Approximate values from a learned model for materials that may not exist (not simulated directly).

1. Hg₀.₅₆₂₅Cd₀.₄₃₇₅S₀.₇₅Se₀.₂₅/Al₀.₉₃₇₅Ga₀.₀₆₂₅As₀.₃₇₅Sb₀.₆₂₅ interface, (001) orientation, at the in-plane lattice constant of In₀.₆₈₇₅Al₀.₃₁₂₅As: ML-HSE06 + spin-orbit coupling (remark: this method failed a lab check) valence band offset ΔEv (positive if lower in Al₀.₉₃₇₅Ga₀.₀₆₂₅As₀.₃₇₅Sb₀.₆₂₅) -0.85 eV